Estimates, from a fitted model

ML-estimated cell parameter a [ångströms]
SrHg2Cu (space group F-43m) is 7.10
SrTm2Ga (space group Fm-3m) is 7.43
Ce7Ni3.31Ge4.69In6 (space group P6/m) is 8.52
ZnB1.4N0.6 (space group P6/mmm) is 3.796
Y7Cu3 (space group P63mc) is 9.64
AlPt4S8 (space group F-43m) is 8.31
Pr3Ni11B4 (space group P6/mmm) is 4.893
CoVTiSn (space group F-43m) is 6.283
ScTlBi (space group F-43m) is 5.322
Mn2.84Pt0.16In (space group P-43m) is 6.102
Tl5S3 (space group I4/m) is 8.84
BaFe2As0.93P1.07 (space group I4/mmm) is 3.932
RbNaEuNbO5 (space group P4/nmm) is 5.568